Approximate values: calculated results with some random noise added.

Applied to interstitial Cu at the Si0.75Ge0.25/Si(001) interface (areal density 0.84 × 10¹⁴ cm⁻²) (remark: the alloy is an ordered stand-in), approximate r2SCAN gives the bulk-to-interface segregation energy ΔE_seg (Si0.75Ge0.25 bulk reference) as -0.08 eV.
Modelling interfacial B occupying Ga or In lattice sites in the In0.25Ga0.75N/GaN(0001) heterostructure (areal density 0.71 × 10¹⁴ cm⁻²) with approximate r2SCAN, one finds that the bulk-to-interface segregation energy ΔE_seg (In0.25Ga0.75N bulk reference) is 0.06 eV.
Evaluating the bulk-to-interface segregation energy ΔE_seg (GaAs bulk reference) for Cd in place of Al or Ga at the interface of Al0.25Ga0.75As on GaAs(001) (1.56×10¹⁴ per cm²) with approximate r2SCAN gives about 0.03 eV.
Applied to Si0.5Ge0.5 on Ge(001) with a substitutional P impurity (Ge or Si site) at the interface (areal density 1.55 × 10¹⁴ cm⁻²) (remark: the alloy is an ordered stand-in), approximate HSE06 gives the bulk-to-interface segregation energy ΔE_seg (Si0.5Ge0.5 bulk reference) as 0.1 eV.
Result for Se_Ge or Se_Si at the Ge/Si(001) interface (areal density 0.84 × 10¹⁴ cm⁻²), approximate r2SCAN level, dopant segregation energy (interface minus Ge bulk): about -0.10 eV.
We consider Sc in place of Al or Ga at the interface of AlN on GaN(0001) (2.85×10¹⁴ per cm²), for which the approximate r2SCAN bulk-to-interface segregation energy ΔE_seg (AlN bulk reference) is about 0.03 eV.
The approximate r2SCAN value of the bulk-to-interface segregation energy ΔE_seg (Al0.25Ga0.75N bulk reference) for substitutional As on the N site at the Al0.25Ga0.75N/GaN(0001) interface (areal density 0.71 × 10¹⁴ cm⁻²) is -0.32 eV.
We report the approximate HSE06 bulk-to-interface segregation energy ΔE_seg (GaN bulk reference) for interfacial B occupying Ga or In lattice sites in the In0.25Ga0.75N/GaN(0001) heterostructure (areal density 2.85 × 10¹⁴ cm⁻²) as -0.63 eV.
Turning to interfacial Si occupying Al or Ga lattice sites in the AlN/GaN(0001) heterostructure (areal density 2.85 × 10¹⁴ cm⁻²), the approximate r2SCAN bulk-to-interface segregation energy ΔE_seg (AlN bulk reference) amounts to about -0.5 eV.
In approximate r2SCAN, the bulk-to-interface segregation energy ΔE_seg (Si0.5Ge0.5 bulk reference) associated with boron substituted for germanium or silicon at the interface of Si0.5Ge0.5 grown on Si(110) (areal density 1.19 × 10¹⁴ cm⁻²) (remark: the alloy is an ordered stand-in) is about 0.1 eV.
Approximate r2SCAN | interfacial S occupying As or P lattice sites in the In0.5Ga0.5As/InP(001) heterostructure (areal density 0.72 × 10¹⁴ cm⁻²) | bulk-to-interface segregation energy ΔE_seg (InP bulk reference) | about 0.0 eV
For the bulk-to-interface segregation energy ΔE_seg (GaAs bulk reference) of interstitial F at the GaAs/Ge(110) interface (areal density 1.46 × 10¹⁴ cm⁻²), approximate r2SCAN yields -0.12 eV.
Going by approximate r2SCAN, the bulk-to-interface segregation energy ΔE_seg (GaN bulk reference) for Be in place of Al or Ga at the interface of Al0.25Ga0.75N on GaN(0001) (0.95×10¹⁴ per cm²) should be 0.0 eV.
Within approximate HSE06, the bulk-to-interface segregation energy ΔE_seg (GaAs bulk reference) for interfacial Se occupying As or P lattice sites in the In0.5Ga0.5P/GaAs(001) heterostructure (areal density 1.56 × 10¹⁴ cm⁻²) comes to 0.0 eV.
Applied to interfacial Be occupying Ga or In lattice sites in the In0.5Ga0.5As/InP(001) heterostructure (areal density 1.43 × 10¹⁴ cm⁻²), approximate r2SCAN gives the bulk-to-interface segregation energy ΔE_seg (In0.5Ga0.5As bulk reference) as 0.0 eV.
The dopant segregation energy (interface minus Si bulk) that approximate r2SCAN assigns to Pb in place of Ge or Si at the interface of Si0.75Ge0.25 on Si(110) (0.6×10¹⁴ per cm²) (remark: the alloy is an ordered stand-in) is about -0.07 eV.
The entry for interstitial Br at the GaAs/Ge(110) interface (areal density 1.46 × 10¹⁴ cm⁻²) (remark: another sort of site lies lower) records the approximate HSE06 dopant segregation energy (interface minus Ge bulk) as about -0.4 eV.
